# ML estimates for real and hypothetical materials

LiMo3N4 (space group Pbcm) was studied in ML-r²SCAN, where its ω<sub>p</sub>,max equals 3.70 eV. monoclinic Na<sub>2</sub>Np<sub>2</sub>CeS<sub>6</sub> (space group C2/m) was studied in ML-r2SCAN+rVV10, where its ω<sub>p</sub>,max equals 0.61 eV. Y6MnPt2 (space group Amm2) was studied in ML-r²SCAN, where its ω<sub>p</sub>,max equals 2.04 eV. La3Au2Ge7 (space group Cmmm) was studied in ML-r²SCAN, where its ω<sub>p</sub>,max equals 4.43 eV. Within ML-r²SCAN, monoclinic SrCa<sub>2</sub>Mn<sub>6</sub>Ag<sub>3</sub>Au<sub>3</sub> (space group P2<sub>1</sub>/m) is found to have an ω<sub>p</sub>,max of 2.96 eV. rhombohedral Au<sub>2</sub>GaBi (space group R-3m) was studied in ML-r²SCAN, where its ω<sub>p</sub>,max equals 8.48 eV. tetragonal CaNbTaRh<sub>2</sub> (space group I4cm) was studied in ML-r²SCAN, where its ω<sub>p</sub>,max equals 3.61 eV. monoclinic VIr<sub>4</sub>Pt (space group P2<sub>1</sub>/m) was studied in ML-r²SCAN, where its ω<sub>p</sub>,max equals 5.17 eV. Within ML-r²SCAN, triclinic Lu<sub>2</sub>VSi<sub>2</sub>Ge<sub>2</sub>As<sub>3</sub> (space group P1) is found to have an ω<sub>p</sub>,max of 2.80 eV. Within ML-r²SCAN, tetragonal CaMg<sub>2</sub>SiN (space group I4mm) is found to have an ω<sub>p</sub>,max of 4.93 eV. orthorhombic Zr<sub>3</sub>Cu (space group Cmcm) was studied in ML-r²SCAN, where its ω<sub>p</sub>,max equals 2.93 eV. Within ML-r²SCAN, BaAgB2Pd2Pt5 (space group C2/m) is found to have an ω<sub>p</sub>,max of 4.42 eV. orthorhombic Sr<sub>2</sub>RhGaAl<sub>4</sub> (space group Amm2) was studied in ML-r²SCAN, where its ω<sub>p</sub>,max equals 4.67 eV. Within ML-r²SCAN, trigonal LaY<sub>3</sub>BS<sub>3</sub> (space group P3m1) is found to have an ω<sub>p</sub>,max of 3.29 eV. orthorhombic Ca<sub>22</sub>Ag<sub>7</sub>N<sub>4</sub> (space group Cmm2) was studied in ML-r²SCAN, where its ω<sub>p</sub>,max equals 2.42 eV. rhombohedral EuNi<sub>5</sub>N (space group R-3m) was studied in ML-r²SCAN, where its ω<sub>p</sub>,max equals 2.25 eV. tetragonal ScMnMg<sub>4</sub> (space group P4/mmm) was studied in ML-r²SCAN, where its ω<sub>p</sub>,max equals 4.71 eV. tetragonal Ca<sub>4</sub>Mg (space group P-42<sub>1</sub>c) was studied in ML-r²SCAN, where its ω<sub>p</sub>,max equals 3.60 eV. Within ML-r²SCAN, Ti2RhIr5 (space group Pbam) is found to have an ω<sub>p</sub>,max of 5.40 eV. Within ML-r²SCAN, Fe3Au (space group P4/nmm) is found to have an ω<sub>p</sub>,max of 6.37 eV. Within ML-r²SCAN, rhombohedral ZrAl<sub>5</sub> (space group R-3c) is found to have an ω<sub>p</sub>,max of 5.08 eV. Within ML-r²SCAN, tetragonal MgCo<sub>2</sub>In<sub>5</sub> (space group P4<sub>2</sub>/m) is found to have an ω<sub>p</sub>,max of 1.87 eV. Within ML-r²SCAN, tetragonal CaCo<sub>2</sub>Ga<sub>3</sub> (space group P4/mmm) is found to have an ω<sub>p</sub>,max of 3.50 eV. Within ML-r²SCAN, tetragonal Sr<sub>2</sub>Ir<sub>4</sub>GaAu<sub>3</sub> (space group P-4m2) is found to have an ω<sub>p</sub>,max of 3.44 eV. Hf3Ta5C8 (space group R-3m) was studied in ML-r²SCAN, where its ω<sub>p</sub>,max equals 6.32 eV. ZrIr3P4 (space group P63/m) was studied in ML-r²SCAN, where its ω<sub>p</sub>,max equals 2.96 eV. orthorhombic Ca<sub>2</sub>In<sub>2</sub>GaPt (space group Pmc2<sub>1</sub>) was studied in ML-r²SCAN, where its ω<sub>p</sub>,max equals 4.25 eV. Within ML-r²SCAN, tetragonal ScCuBN (space group P4/nmm) is found to have an ω<sub>p</sub>,max of 5.48 eV. orthorhombic Y<sub>3</sub>Co<sub>2</sub>Sn<sub>4</sub> (space group Imm2) was studied in ML-r²SCAN, where its ω<sub>p</sub>,max equals 2.29 eV. Within ML-r²SCAN, monoclinic La<sub>12</sub>Y<sub>6</sub>Zn<sub>10</sub>Pt<sub>3</sub>Au<sub>5</sub> (space group Pm) is found to have an ω<sub>p</sub>,max of 2.58 eV. Within ML-r2SCAN+rVV10, Cr2GeNbTe6 (space group R3) is found to have an ω<sub>p</sub>,max of 1.55 eV. hexagonal Ca<sub>2</sub>Rh<sub>9</sub>B<sub>6</sub> (space group P6/mmm) was studied in ML-r²SCAN, where its ω<sub>p</sub>,max equals 4.36 eV.